Machine-learning estimates, not calculations

crystal & method & remark & work of separation [J/m2] \\
\hline
fcc Au(111) with a CrB-type TaB(001) overlayer & ML-predicted r2SCAN+rVV10 & - & 3.12 \\
trigonal Sm2O2S(01-11) with a rutile RuO2(110) overlayer & ML-predicted r2SCAN+rVV10 & this method failed a lab check: work of separation & 1.61 \\